# Machine-learning estimates for real and hypothetical materials

Calculations on VCoTi₆ in Pm3̄ with ML-DFT-r2SCAN yield an E_coh of 4.76 eV atom⁻¹.
Calculations on Ce₃LuO₄Br₄ in Amm2 with ML-r2SCAN+rVV10 yield an E_coh of 6.18 eV atom⁻¹.
Calculations on LiLaP in P6₃/mmc with ML-DFT-r2SCAN yield an E_coh of 4.18 eV atom⁻¹.
Calculations on CoTaSe4 in Pmn21 with ML-r2SCAN+rVV10 yield an E_coh of 4.72 eV atom⁻¹.
Calculations on BiHf₂La₅ in I4/mcm with ML-r2SCAN+rVV10 yield an E_coh of 4.81 eV atom⁻¹.
Calculations on ErFe2Co2B in Cmm2 with ML-DFT-r2SCAN yield an E_coh of 5.12 eV atom⁻¹.
With ML-r2SCAN+rVV10, we obtain for sodium yttrium sulfide in P6₃mc an E_coh of 5.06 eV atom⁻¹.
With ML-r2SCAN+rVV10, we obtain for Se₃Cl₄O₂F₆ in Pnma an E_coh of 2.82 eV atom⁻¹.